Crystal	Functional	Remark	Formation energy [eV per atom]
Ge5Sb30Te65 glass (at.%)	ML-r2SCAN+rVV10	a learned potential made the glass	0.02